Surrogate-model predictions for possibly hypothetical materials.

We ran ML-r2SCAN on a (101) slab of calcium zinc titanium oxide (CaZnTi2O6) [P4/mmm, tetragonal] (from the bulk band edges) and found that its electron affinity (EA) is 3.99 eV. We ran ML-r2SCAN+U on technetium telluride (Tc8Te9) [P-31m, trigonal] and found that its total density of states (TDOS) at E_F is 0.394 per eV per atom. When SrHoAl6Ga2Ge5 [Amm2, orthorhombic] is calculated with ML-r2SCAN, the sound velocity v_T (shear mode) is 2.73 km s⁻¹. We ran ML-r2SCAN on yttrium scandium gallium sulfide (YSc2GaS6) [I4_1md, tetragonal] and found that its pressure derivative of the band gap is -17 meV/GPa.